| Formula | Space group | Case | Method | Remark | Result |
|---|---|---|---|---|---|
| yttrium rhodium gallium germanide YRhGa3Ge | I4mm, No. 107 | - | ML-DFT (r2SCAN) | - | formation energy -0.63 eV per atom |
| RuTeSe | P21/c, No. 14 | - | ML-r2SCAN and HSE06 | - | electronic permittivity 14.8 |
| germanium (110) (Fd-3m) with a tantalum disilicide (0001) (P6422) overlayer | - | - | ML-r2SCAN+rVV10 with HSE06 band edges | this method failed a lab check | electron barrier 0.67 eV |
| SrZrxSn1−xO3 (x = 0.25)/potassium niobate heterostructure, strained to SrTiO3 (001) | - | - | an ML model of a dielectric-dependent hybrid + SOC | this method failed a lab check | hole barrier from the first layer into the second -0.54 eV |
| Sc-Zr-Bi compound Sc3ZrBi2 | P-4m2, No. 115 | - | ML-DFT (r2SCAN) | - | formation energy -0.56 eV per atom |
| nickel platinum copper phosphide Ni4PtCuP2 | R-3, No. 148 | - | ML-DFT (r2SCAN) | - | formation energy -0.39 eV per atom |
| Mg-Nb-Mn compound MgNbMn4 | F-43m, No. 216 | (311)-oriented surface | ML-DFT (r2SCAN) | - | surface energy 1.86 J/m² |
| YIn on SiGe(001) | - | - | ML-DFT (r2SCAN) | - | interface energy -0.27 J/m² |
| copper iron scandium oxide Cu5FeSc6O13 | P3m1, No. 156 | - | ML-r2SCAN+U | - | bulk modulus 153 GPa |
| magnesium titanate (10-14) (R-3)/niobium phosphide (103) (I41md) | - | - | ML-r2SCAN+rVV10 | this method failed a lab check | work of separation 1.12 J/m² |
| a-Si7Sb16Se77 | - | - | ML-r2SCAN+rVV10 | a learned potential made the glass | density 4.48 g/cm³ |
| Cs3BS3 | P21/c | - | ML-r2SCAN+rVV10 | - | mean electron effective mass 2.61 electron masses |
| amorphous Zn53Mg27Si12S8 oxide | - | - | ML-r2SCAN+rVV10 | a learned potential made the glass | Young's modulus 92 GPa |
| amorphous Ge46Se39S15 | - | - | ML-r2SCAN with HSE06's shift | a learned potential made the glass; this method failed a lab check | predicted Tauc gap 1.06 eV |
| KNbO3/KTa0.5Sb0.5O3 on KTa0.25Sb0.75O3(001) | - | - | an ML model of a dielectric-dependent hybrid + SOC | this method failed a lab check | hole barrier from the first layer into the second 0.55 eV |
| potassium yttrium copper sulfide KY2CuS4 | Cmcm, No. 63 | (130)-oriented surface, from the bulk band edges | ML-hybrid DFT (HSE06) | - | ionization potential 4.89 eV |